## Nb2PdRuGe2 [I-42d]
ML-r2SCAN meta-GGA results
remark: without LO-TO splitting
top optical phonon: 264 cm⁻¹

## HfN(001) covered by Rh(001)
ML-r2SCAN+rVV10 results
remark: this method failed a lab check
work of separation: 4.54 J/m²